CuGa2 on Ge(001); ML-r2SCAN with HSE06 band edges (remark: this method failed a lab check); barrier height ΦBn: 0.65 eV
Y3Si5 on AlN(000-1); ML-r2SCAN with HSE06 band edges (remark: this method failed a lab check); barrier height ΦBn: 2.04 eV
ScSb on CdS(0001); ML-r2SCAN with HSE06 band edges (remark: this method failed a lab check); barrier height ΦBn: -0.17 eV
TiC in contact with GaN(0001̄); ML-r2SCAN with HSE06 band edges (remark: this method failed a lab check); barrier height ΦBn: 0.13 eV
TaCr2 on AlGaN2(0001); ML-r2SCAN with HSE06 band edges (remark: this method failed a lab check); barrier height ΦBn: 1.35 eV
YIn₃ in contact with c-BN(001); ML-r2SCAN with HSE06 band edges (remark: this method failed a lab check); barrier height ΦBn: 3.18 eV
ErH2 on β-Ga2O3(100); ML-r2SCAN with HSE06 band edges (remark: this method failed a lab check; 4f levels left out); barrier height ΦBn: 0.02 eV
Au₅Sn in contact with c-BN(001); ML-r2SCAN with HSE06 band edges (remark: this method failed a lab check); barrier height ΦBn: 3.31 eV
TaS₂ in contact with c-BN(110); ML-r2SCAN with HSE06 band edges (remark: this method failed a lab check); barrier height ΦBn: 3.38 eV
Y₂C in contact with GaAs(110); ML-r2SCAN with HSE06 band edges (remark: this method failed a lab check); barrier height ΦBn: 0.45 eV
MoP on Cd2SeTe(001); ML-r2SCAN with HSE06 band edges (remark: this method failed a lab check); barrier height ΦBn: 0.13 eV
YRh5 on O-terminated diamond(111); ML-r2SCAN with HSE06 band edges (remark: this method failed a lab check); barrier height ΦBn: 4.11 eV
CrSi in contact with SiGe(110); ML-r2SCAN with HSE06 band edges (remark: this method failed a lab check); barrier height ΦBn: 0.66 eV
ScIn₃ in contact with β-Ga₂O₃(001); ML-r2SCAN with HSE06 band edges (remark: this method failed a lab check); barrier height ΦBn: -0.07 eV
V₃Si in contact with c-BN(001); ML-r2SCAN with HSE06 band edges (remark: this method failed a lab check); barrier height ΦBn: 3.18 eV
VSn2 on ZnO(0001); ML-r2SCAN with HSE06 band edges (remark: this method failed a lab check); barrier height ΦBn: -0.57 eV